formula, method, remark, work of separation [J/m²]
rhombohedral NaTmS₂(101̄1) with a hexagonal Sr(0001) overlayer, ML-r2SCAN+rVV10, this method failed a lab check, 0.74
tetragonal CuInSe₂(110) with a rhombohedral B(112̄0) overlayer, ML-r2SCAN+rVV10, this method failed a lab check, 1.74
"tetragonal BaTe₃(001) with an oP₁₀-CrB₄(100) overlayer, lattice match 2", ML-r2SCAN+rVV10, this method failed a lab check, 2.35
triclinic HfZrO₄(001) [baddeleyite (001)] with a tetragonal Cs₂HgO₂(110) overlayer, ML-r2SCAN+rVV10, this method failed a lab check, 1.02
"hexagonal MoTe₂(0001) with a bcc Cs(111) overlayer, lattice match 2", ML-r2SCAN+rVV10, this method failed a lab check, 0.57
cubic ScAs(100) with an orthorhombic Sr₃GeO(100) overlayer, ML-r2SCAN+rVV10, this method failed a lab check, 0.76
P42/n Ag4SiO4(111) on F-43m SiGe(110), ML-r2SCAN+rVV10, this method failed a lab check, 2.35
rhombohedral RbLaO₂(0001) with a rock-salt TbAs(100) overlayer, ML-r2SCAN+rVV10, this method failed a lab check, 0.27